- triclinic InSnP₁₄ [P1̄]: ML-r2SCAN daylight through a 10 nm film 39.1 %
- monoclinic Sr₂AgAl₃ [Cm]: ML-r2SCAN volume 25.3 Å³ per atom
- monoclinic Sr₂MnO₃ [C2/c]: ML-r2SCAN+U and HSE06 refractive index 1.93
- Sr3GeO5 [P4/ncc], C on Ge's site, in the growth that favours it most: ML-r2SCAN with HSE06 band edges (remark: further charges may be stable) formation energy with Fermi level at valence band top (charge -1) 5.45 eV
- tetragonal SrNi₂Cr₉ [I4₁/amd]: ML-r2SCAN hydrostatic bulk modulus 80 GPa
- trigonal Ni₃Al₁₀O₁₈ [P3̄]: ML-r2SCAN+U distance to the next conduction band of its spin 0.01 eV
- tetragonal MnNiIrGa [I4̄m2]: ML-r2SCAN elastic constant (C13) 176 GPa
- rhombohedral Hf₃TbAl₈ [R3m]: ML-r2SCAN resistivity times mean free path 30.0 ×10⁻¹⁶ Ω m²